Estimates, from a fitted model

For each compound: ML-estimated tensile modulus [gigapascals]; ML-estimated thermal conductivity [W/(m K)]; ML-estimated formation enthalpy [eV/atom]
Co₃Fe₄GaN₂, 209 12.4 -0.18
cubic N₅Ta₄Ti [Fm3̄m, no. 225], 421 34.5 -1.3
GeO₃Tl₂, 36.4 1.51 -1.3
Ba₂Ni₁₇, 148 23.4 -0.07
GaGe₂Na₁₀NbO₁₃, 75 1.80 -2.2
BrTl₃, 20.0 13.1 -0.43
Pb₀.₈Cr₀.₂, 38.1 5.9 0.06
Ag2S0.98Se0.02, 29.7 0.329 -0.11